- Li2NiMn2O6 (space group Cmce), neutral vacant oxygen site (Va(O)), under oxygen-rich conditions: ML-r2SCAN energy of formation 3.47 eV
- Ti3Al5SiB12 (space group Fm-3m), neutral vacant boron site (Va(B)), under boron-rich conditions: ML-r2SCAN energy of formation 0.35 eV
- TlPaTiO5 (space group C2/c), neutral vacant oxygen site (Va(O)), under oxygen-rich conditions: ML-r2SCAN energy of formation 5.43 eV
- BeAg2SeS (space group R-3), neutral vacant sulfur site (Va(S)), under sulfur-rich conditions: ML-r²SCAN+rVV10 energy of formation 2.40 eV
- ordered Ge0.5Si0.5 (space group C2/m), neutral vacant silicon site (Va(Si)), under silicon-rich conditions: ML-r2SCAN energy of formation 3.03 eV
- Ni2InSe4 (space group Fd-3m), neutral vacant nickel site (Va(Ni)), under nickel-rich conditions: ML-r²SCAN+U energy of formation 1.50 eV
- Pd2Ge (space group Pnma), neutral Ge vacancy, Ge-rich: ML-r2SCAN energy of formation 1.66 eV
- TiTe3 (space group P21/m), neutral Te vacancy, Te-rich: ML-r²SCAN+rVV10 energy of formation 0.50 eV
- P2Se3 (diphosphorus triselenide) (space group P21/c), neutral vacant phosphorus site (Va(P)), under phosphorus-rich conditions: ML-r²SCAN+rVV10 energy of formation 1.33 eV
- MgW2 (space group P6/mmm), neutral vacant tungsten site (Va(W)), under tungsten-rich conditions: ML-r2SCAN energy of formation 2.43 eV
- K2AuC (space group Cmcm), neutral vacant gold site (Va(Au)), under gold-rich conditions: ML-r2SCAN energy of formation 1.10 eV
- Na3Hf3P7Se25 (space group P63), neutral vacant selenium site (Va(Se)), under selenium-rich conditions: ML-r²SCAN+rVV10 energy of formation 0.82 eV
- ZrTaC2 (space group P4/mmm), neutral vacant zirconium site (Va(Zr)), under zirconium-rich conditions: ML-r2SCAN energy of formation 5.86 eV
- Hf4TaN4 (space group I4/m), neutral N vacancy, N-rich: ML-r2SCAN energy of formation 3.77 eV
- Y7GaCu8Ni13 (space group Pmma), neutral vacant nickel site (Va(Ni)), under nickel-rich conditions: ML-PBEsol energy of formation 0.72 eV
- SrRhMg3 (space group Cmcm), neutral vacant strontium site (Va(Sr)), under strontium-rich conditions: ML-PBEsol energy of formation 2.34 eV